ML estimates for known or invented materials.

Calculations on MgNiH26C15O9 [Pnma] (temperature: 300) with ML-DFT-r2SCAN yield an average LTC at 300 K excluding isotope scattering, from r2SCAN Boltzmann transport calculations of 1.4 W/m-K.
Calculations on TiMnGe2(100) [Pbam] with ML-DFT-r2SCAN yield a work function Φ of 4.5 eV.
With ML-r2SCAN+rVV10 with HSE06 band edges, we obtain for the point defect Br_S in Y12Si5S28 [P1] (in the growth that favours it most) (remark: further charges may be stable) a defect formation energy E^f for a mid-gap Fermi level of 0.2 eV.
With ML-r2SCAN+rVV10, we obtain for the magnesium–tin anti-site defect pair in SnMgTe2 [Pm] (charge: 0) a formation energy of a close antisite pair of -0.1 eV.
With ML-DFT-r2SCAN, we obtain for the (100) surface of TiIrGe [F-43m] a surface energy σ of 1.8 J/m2.
Calculations on In8C(001) [Pmma] with ML-DFT-r2SCAN yield a surface energy σ of 0.3 J/m2.
Calculations on WSSe monolayer (S side down) contacted by Y (0001) with ML-r2SCAN+rVV10 yield a work per unit area to rigidly separate the interface of 2.2 J/m2.
Calculations on the Pd (111)–BeAl2O4 (100) (olivine structure) interface with ML-r2SCAN+rVV10 with HSE06 band edges yield an n-type SBH of 5.8 eV.
Calculations on BaZn2P2 [Pnma] with ML-DFT-r2SCAN yield an estimated Eg of 0.6 eV.
With ML-HSE06+SOC, we obtain for the junction between AlGaAs (62.5% Al) and InAlP (56.25% In), coherently strained to (110)-oriented Ge (remark: this method failed a lab check) a valence band discontinuity ΔEv (positive if higher in the first layer) of 0.4 eV.
Calculations on WIr on Cd2SeTe(001) with ML-DFT-r2SCAN yield an areal energy density of the interface of 1.5 J/m2.
With ML-r2SCAN+rVV10, we obtain for CdAl4S7 [Pmn21] an average electron effective mass of 0.5 m0.
With ML-DFT-r2SCAN, we obtain for Na2LiInF6 [P21/c] (at 300 K) a monoisotopic lattice thermal conductivity of 1.4 W/m-K.
With ML-r2SCAN+rVV10 with HSE06 band edges, we obtain for SnO2 (100) on LaOF (001) a valence band discontinuity ΔEv (positive if higher in the film) of -0.6 eV.
With ML-DFT-r2SCAN, we obtain for Y3Sc4Bi3Te3 [P63/m] a heat of formation of -1.1 eV per atom.
With ML-DFT-HSE06, we obtain for CdTaO3(001) [P-1] (from the bulk band edges) an IP of 6.1 eV.
Calculations on RaLaAlO4 [P212121] with ML-GW (G0W0@r2SCAN) yield an estimated Eg of 6.7 eV.
With ML-DFT-r2SCAN, we obtain for Ca2AlTiSi2O9F [P1] (remark: without LO-TO splitting) a top zone-centre optical mode of 1009 cm⁻¹.
With ML-r2SCAN+U, we obtain for Ni8AlB15O32 [P1] an average electron effective mass of 34 m0.
Calculations on amorphous Si47Sc31La22 oxynitride with 34% N with ML-DFT-r2SCAN (remark: a learned potential made the glass) yield an energy of formation (E_form) of -2.7 eV per atom.
With an ML model of a dielectric-dependent hybrid+SOC, we obtain for Sr0.5Pb0.5Zr0.25Ti0.75O3/KTa0.75Sb0.25O3 on SrHfO3(001) (remark: this method failed a lab check) a valence band discontinuity ΔEv (positive if higher in the first layer) of 1.0 eV.
Calculations on ThNi3Mg2(20-21) [P6/mmm] with ML-DFT-r2SCAN yield a work function Φ of 3.5 eV.
Calculations on the (010) surface of InGa2Sb2As [Cc] with ML-r2SCAN+rVV10 yield an IP of 4.8 eV.
Calculations on LiTa2Ga3Au6 [Pbcm] with ML-DFT-r2SCAN yield an intrinsic resistivity at 300 K of 43 μΩ·cm.